Estimated by a model fitted to DFT

Q: What does surrogate r2SCAN+rVV10 give for Pd₂₀Te₇(011̄2) (R3̄)/scandium monogermanide (010) (Cmcm)?
A: The W_sep is 2.52 J/m^2.

Task: estimate the surrogate r2SCAN+rVV10 result for V₆Si₅(011) (Ibam)/HfW₂(110) (Fd3̄m).
Answer: W_sep 4.82 J/m^2

Q: What does surrogate r2SCAN+rVV10 give for zirconium(0001) (P6₃/mmc)/dizirconium silicide (001) (I4/mcm)?
A: The W_sep is 3.55 J/m^2.

Task: estimate the surrogate r2SCAN+rVV10 result for tin dioxide (100) (P4₂/mnm)/gadolinium vanadate (100) (I4₁/amd).
Answer: W_sep 0.67 J/m^2

Task: estimate the surrogate r2SCAN+rVV10 result for bismuth tantalate (010) (Pnna)/chromia(011̄2) (R3̄c).
Answer: W_sep 1.23 J/m^2

Q: What does surrogate r2SCAN+rVV10 give for P42/mnm Ti2N(110) on Fm-3m TbTe(100)?
A: The W_sep is 2.03 J/m^2.

Q: What does surrogate r2SCAN+rVV10 give for gold(100) (Fm3̄m)/KNdS₂(0001) (R3̄m) (remark: this method failed a lab check: work of separation)?
A: The W_sep is 0.43 J/m^2.

Q: What does surrogate r2SCAN+rVV10 give for platinum(110) (Fm3̄m)/titanium monoboride (001) (Pnma)?
A: The W_sep is 5.65 J/m^2.

Task: estimate the surrogate r2SCAN+rVV10 result for vanadium aluminum carbide (0001) (P6₃/mmc)/lutetium monosulfide (100) (Fm3̄m).
Answer: W_sep 2.46 J/m^2

Q: What does surrogate r2SCAN+rVV10 give for Ta₂Se₃(101̄) (P2₁/m)/Nb₂Se(100) (C2/m)?
A: The W_sep is 1.07 J/m^2.

Q: What does surrogate r2SCAN+rVV10 give for tungsten mononitride (0001) (P6̄m2)/barium iodide (001) (Pnma) (remark: this method failed a lab check: work of separation)?
A: The W_sep is 0.81 J/m^2.

Task: estimate the surrogate r2SCAN+rVV10 result for TaIr₃(100) (Pm3̄m)/InGaN₂(010) (Pmc2₁) [wurtzite (10-10)] (remark: this method failed a lab check: work of separation).
Answer: W_sep 3.34 J/m^2

Task: estimate the surrogate r2SCAN+rVV10 result for a sodium(110)/titanium monosilicide (210) (FeB type) stack (remark: this method has passed no lab check, and failed one on pairs that react).
Answer: W_sep 1.11 J/m^2

Task: estimate the surrogate r2SCAN+rVV10 result for ThNi₂(0001) (P6/mmm)/MnPd(110) (P4/mmm).
Answer: W_sep 3.85 J/m^2

Task: estimate the surrogate r2SCAN+rVV10 result for an iridium(111)/Ti-terminated Ti₂GaC(0001) (211 MAX type) stack (remark: this method has passed no lab check, and failed one on pairs that react).
Answer: W_sep 6.16 J/m^2

Task: estimate the surrogate r2SCAN+rVV10 result for I4/mmm In(101) on P-3m1 Er2O2Se(0001) (remark: this method failed a lab check: work of separation).
Answer: W_sep 0.69 J/m^2